Within ML-DFT (r2SCAN), tetragonal ThAl$_2$SrO$_6$ (I$\bar{4}$2m) is found to have a G of 120 GPa.
monoclinic Ru$_4$MoBi$_{24}$Ni$_3$ (C2/m) was studied in ML-DFT (r2SCAN), where its G equals 32.5 GPa.
Within ML-DFT-PBEsol, orthorhombic FeRhRa (Imma) is found to have a G of 21.9 GPa.
Within ML-DFT (r2SCAN), rhombohedral AuPdAg$_2$Cu$_2$Sc$_2$ (R$\bar{3}$m) is found to have a G of 29.1 GPa.